Machine-learning estimates, not calculations

compound, space group, case, theory, remark, result
zinc-blende InP, F-43m, arsenic atom occupying an indium site paired with a Cd_In substitution, ML-HSE06, -, binding energy (positive if they attract) (As_In(0) + Cd_In(-1) → As_In–Cd_In(-1)) 0.1 eV
monoclinic HfO2, P21/c, nearest-neighbour pair of substitutional In on the Hf site and B substituting for Hf, estimated HSE06, shallow levels aren't counted, +1/0 thermodynamic level (from VBM) 0.63 eV
GaAs, -, "As-site F with an adjacent As vacancy in charge state +3, zinc-blende", surrogate HSE06, -, migration barrier 2.2 eV
B1 MgO, -, Na on the Mg sublattice and one Se atom in place of a host O atom side by side, ML-HSE06, -, binding energy (positive if they attract) (between neutral defects) 1.59 eV
silicon, -, Ag on the Si site paired with a Na_i interstitial, ML-predicted HSE06, -, binding energy (positive if they attract) (between neutral defects) 1.14 eV
bixbyite In2O3, -, Ga on In's site next to Te on O's site, ML-estimated HSE06, -, binding energy for Ga_In(0) + Te_O(0) → Ga_In–Te_O(0) 0.71 eV
wurtzite ZnO, -, In_Zn substitutional defect next to Hf substituting for Zn, ML-HSE06, -, "complex binding energy, Hf_Zn(+2) + In_Zn(+1) → Hf_Zn–In_Zn(+3) -0.87 eV"
3C-SiC, -, Si vacancy in the first coordination shell of Te at a site normally held by Si, surrogate HSE06, shallow levels aren't counted, +2/+1 ionization level above the VBM 0.22 eV
h-BN, P63/mmc, Na on B's site next to S on N's site, ML-estimated HSE06, shallow levels aren't counted, "0/-1 level, VBM-referenced 2.04 eV"
θ-Al2O3, C2/m, nearest-neighbour pair of the C_Al substitutional defect and a single S atom replacing O, ML-HSE06, -, fixed-charge binding energy (q = 0) 1.59 eV
cubic Sc2O3, -, Mn at a site normally held by Sc paired with the Hf_Sc substitutional defect at nearest-neighbour distance, surrogate HSE06, -, binding energy for E_F pinned at mid-gap 0.37 eV
2H-MoS2, P63/mmc, Al_Mo-C_Mo complex, estimated HSE06, shallow levels aren't counted, transition level above valence band (-2/-3) 0.86 eV
wurtzite GaN, -, F at an interstitial site and an extra Co atom between lattice sites side by side, ML-predicted HSE06, -, equilibrium binding energy at the conduction band's bottom 0.9 eV
bulk 2H-WSe2, -, "extra, interstitial fluorine atom paired with a hydrogen interstitial", ML-predicted HSE06, -, pair binding energy for a Fermi level at the valence band's top 0.75 eV
YOF, R-3m, "interstitially diffusing Au in charge state +3, rhombohedral", ML-HSE06, -, hopping barrier for long-range diffusion 2.06 eV
beta-Ga2O3, C2/m, complex of a single Be atom replacing Ga and one Na atom in an interstitial position at nearest-neighbour separation, surrogate HSE06, -, equilibrium binding energy at the conduction band's bottom 1.05 eV
sinoite (Si2N2O), -, I on O's site next to a vacancy of Si, ML-HSE06, -, binding energy associated with I_O(+1) + v_Si(-3) → I_O–v_Si(-2) 5.33 eV
α-quartz SiO2, P3_221, complex formed by an interstitial vanadium atom and a tin substitutional on silicon, ML-estimated hybrid DFT (HSE06), shallow levels aren't counted, double acceptor level (-/2-) above Ev 7.74 eV
aluminum nitride (AlN), -, Li interstitial defect next to a vanadium interstitial defect, ML-predicted HSE06, -, pairing energy (isolated defects minus complex) for (Liᵢ–vanadiumᵢ)³⁺ formed from Liᵢ⁺ + vanadiumᵢ²⁺ -0.81 eV
cassiterite (SnO2), -, one F atom in place of a host O atom with Be at a site normally held by Sn as its nearest neighbour, ML-HSE06, shallow levels aren't counted, transition level below conduction band (0/-1) 1.79 eV
orthorhombic NiSi, -, Co_Si bound to a nearest-neighbour Si vacancy, ML-r2SCAN, -, migration barrier 1.74 eV
diamond, -, Cr substituting C and migrating via a C vacancy in the +2 charge state, ML-predicted r2SCAN, -, migration energy 8.2 eV
zinc-blende GaSb, -, Cd_Ga-Zr_Ga complex, surrogate HSE06, -, binding energy (positive if they attract) (between neutral defects) 1 eV
quartz-type GeO2, -, mobile interstitial N in the -3 charge state, ML-HSE06, -, energy barrier for diffusion (excluding formation) 1.65 eV
hexagonal La2O3, P-3m1, Hf_La-C_i pair, ML-predicted HSE06, shallow levels aren't counted, E(-1/-3) − E_VBM 5.05 eV
zinc-blende AlAs, -, 0 state of diffusing Ge interstitials, ML-estimated r2SCAN, -, rate-limiting migration barrier 0.96 eV
"crystalline InGaZnO4, with Ga and Zn ordered in rows", -, Ca substituting for In beside Ba in place of one In atom, estimated HSE06, -, stabilization energy of the pair in Ba_In(+1) + Ca_In(0) → Ba_In–Ca_In(+1) 0.51 eV
wurtzite BeO, -, "Se_O + V_O complex, q = 0", ML-HSE06, -, migration barrier 5.15 eV
TiO2, P42/mnm, "interstitial W, q = +3, rutile", estimated HSE06, -, diffusion barrier 2.08 eV
fluorite CaF2, -, Cl_F bound to a nearest-neighbour F vacancy in the +1 charge state, ML-r2SCAN, -, activation energy for migration 1.75 eV
germanium, -, P on Ge's site next to Pd on Ge's site, ML-estimated HSE06, shallow levels aren't counted, "0/-1 level, VBM-referenced 0.41 eV"
cubic Y2O3, Ia-3, N_O substitutional defect with one N atom in place of a host O atom as its nearest neighbour, surrogate HSE06, shallow levels aren't counted, +3/+2 thermodynamic level (from VBM) 2.13 eV